Estimates from a network trained on simulations (not simulated directly).

With ML-r2SCAN, we obtain for LiBiMo2O8 (P-31c) (remark: without LO-TO splitting) a highest zone-center phonon frequency of 919 cm-1.
With ML-r²SCANh, we obtain for CsEu(SO$_{4}$)$_{2}$ (P-3, trigonal) (remark: without LO-TO splitting) a highest zone-center phonon frequency of 1223 cm-1.
With ML-r²SCAN+rVV10, we obtain for BaAl9Te14 (P-43n) (remark: without LO-TO splitting) a highest zone-center phonon frequency of 369 cm-1.
With ML-r²SCAN+U, we obtain for Sc$_{2}$VO$_{4}$ (Imma, orthorhombic) (remark: without LO-TO splitting) a highest zone-center phonon frequency of 630 cm-1.
With ML-r²SCAN+U, we obtain for CuSeO4·5H2O (P-1) (remark: without LO-TO splitting) a highest zone-center phonon frequency of 3716 cm-1.
Calculations on HgIn2FeO6 (P1) with ML-r²SCAN+U (remark: without LO-TO splitting) yield a highest zone-center phonon frequency of 624 cm-1.
Calculations on Gd$_{2}$W$_{3}$O$_{12}$ (Pba2, orthorhombic) with ML-r2SCAN (remark: without LO-TO splitting) yield a highest zone-center phonon frequency of 1019 cm-1.
With ML-r²SCAN+U, we obtain for MgBiCrO$_{4}$ (P4$_{1}$22, tetragonal) (remark: without LO-TO splitting) a highest zone-center phonon frequency of 665 cm-1.
Calculations on VO2(IO3) (Pc) with ML-r2SCAN (remark: without LO-TO splitting) yield a highest zone-center phonon frequency of 964 cm-1.
With ML-r²SCAN+rVV10, we obtain for GdBiTe$_{3}$ (R3m, rhombohedral) (remark: without LO-TO splitting) a highest zone-center phonon frequency of 155 cm-1.
Calculations on LiMg$_{2}$Zn$_{2}$InF$_{12}$ (Pc, monoclinic) with ML-r²SCAN+U (remark: without LO-TO splitting) yield a highest zone-center phonon frequency of 566 cm-1.
With ML-r2SCAN, we obtain for ScAgSeS (P3m1) (remark: without LO-TO splitting) a highest zone-center phonon frequency of 320 cm-1.
With ML-r2SCAN, we obtain for Hf$_{3}$Te$_{2}$O$_{12}$ (Pbcn, orthorhombic) (remark: without LO-TO splitting) a highest zone-center phonon frequency of 900 cm-1.
With ML-r²SCAN+rVV10, we obtain for Sr$_{2}$OCl$_{2}$ (Pnma, orthorhombic) (remark: without LO-TO splitting) a highest zone-center phonon frequency of 497 cm-1.
With ML-r²SCAN+rVV10, we obtain for Bi$_{3}$SiTe$_{6}$ (R3m, rhombohedral) (remark: without LO-TO splitting) a highest zone-center phonon frequency of 323 cm-1.
Calculations on CsYO$_{2}$ (P6$_{3}$/mmc, hexagonal) with ML-r²SCAN0 (remark: without LO-TO splitting) yield a highest zone-center phonon frequency of 514 cm-1.
Calculations on Zn2Sn2AsP3 (C2) with ML-r²SCAN+rVV10 (remark: without LO-TO splitting) yield a highest zone-center phonon frequency of 346 cm-1.
With ML-r²SCAN+U, we obtain for BeSiO$_{3}$ (C222, orthorhombic) (remark: without LO-TO splitting) a highest zone-center phonon frequency of 1124 cm-1.
With ML-r²SCAN+rVV10, we obtain for Ta$_{2}$GeTe (P-6m2, hexagonal) (remark: without LO-TO splitting) a highest zone-center phonon frequency of 252 cm-1.
Calculations on LaCoIrO6 (P312) with ML-r²SCAN+U (remark: without LO-TO splitting) yield a highest zone-center phonon frequency of 725 cm-1.
With ML-r²SCAN+U, we obtain for BaCo$_{2}$NiAs$_{4}$O$_{14}$ (C2/c, monoclinic) (remark: without LO-TO splitting) a highest zone-center phonon frequency of 922 cm-1.
Calculations on MgAl$_{3}$GeP$_{5}$ (Pmn2$_{1}$, orthorhombic) with ML-r2SCAN (remark: without LO-TO splitting) yield a highest zone-center phonon frequency of 458 cm-1.
With ML-r²SCAN+U, we obtain for MnTiV4O14 (R-3) (remark: without LO-TO splitting) a highest zone-center phonon frequency of 1043 cm-1.
With ML-r²SCAN+rVV10, we obtain for K$_{4}$Na$_{2}$SiSnS$_{7}$ (P-1, triclinic) (remark: without LO-TO splitting) a highest zone-center phonon frequency of 503 cm-1.